Within ML-r²SCAN+rVV10, amorphous C82B11N7 at 3.338 g/cm³ (remark: a learned potential made the glass; the potential biases the coordination) is found to have a mean coordination of 3.9.
Zn4Al6O13 [I-43m] was studied in ML-r2SCAN, where its electron polaron mass equals 0.61 m_e.
Within ML-r2SCAN, La2Co4NiPt [Amm2] is found to have an interband ε2 (0.75 eV) of 43.0.
InMgRh2VZn [P3m1] was studied in ML-r2SCAN, where its net moment equals 0.001 μB per atom.